Surrogate-model predictions

- 4H-silicon carbide, S<sub>C</sub>–Te<sub>C</sub> pair: ML-estimated HSE06 (remark: shallow levels aren't counted) donor level (+/0) above E<sub>v</sub> 2.7 eV
- baddeleyite-type hafnia, In<sub>Hf</sub>–Y<sub>Hf</sub> pair: ML-predicted HSE06 (remark: shallow levels aren't counted) transition level (0/2-) above E<sub>v</sub> 1.13 eV